Output of a DFT surrogate for known or invented materials (not simulated directly)

Task: estimate the ML-r2SCAN+U and HSE06 result for ZnCoBaF₇ (#14).
Answer: highest polar longitudinal frequency 611 cm-1

Task: estimate the ML-r2SCAN result for CaSb₂HfO₆ (#14).
Answer: electron Frohlich coupling 2.6